Machine-learning estimates, not calculations

ZrW2(111) (Fd-3m) deposited on NbAu2(10-10) (P6/mmm)
functional: ML-r2SCAN+rVV10
work of separation: 5.72 J/m²